{"compound": "HfPd2Ta3", "space_group": "Cmmm", "method": "ML-DFT (r2SCAN)", "interband contribution to ε_2 at 0.75 eV": 54}
{"compound": "Cu3Se2S", "space_group": "Cmcm", "method": "ML-r2SCAN+rVV10", "interband contribution to ε_2 at 0.75 eV": 10.9}
{"compound": "YRh2B2C", "space_group": "I4/mmm", "method": "ML-DFT (r2SCAN)", "interband contribution to ε_2 at 0.75 eV": 24.0}
{"compound": "ZrCr3Si2", "space_group": "Immm", "method": "ML-DFT (r2SCAN)", "interband contribution to ε_2 at 0.75 eV": 35.6}
{"compound": "La2NiPtGe", "space_group": "Pmmm", "method": "ML-DFT (r2SCAN)", "interband contribution to ε_2 at 0.75 eV": 39.2}
{"compound": "PdPt3Ge2", "space_group": "Pmc21", "method": "ML-DFT (r2SCAN)", "interband contribution to ε_2 at 0.75 eV": 36.8}
{"compound": "ordered Sc3MnIn1.5Ga0.5Rh6", "space_group": "P-3m1", "method": "ML-DFT (r2SCAN)", "interband contribution to ε_2 at 0.75 eV": 51.2}
{"compound": "Rb2Sc4Cd8BiSb8", "space_group": "P-4m2", "method": "ML-r2SCAN+rVV10", "interband contribution to ε_2 at 0.75 eV": 5.4}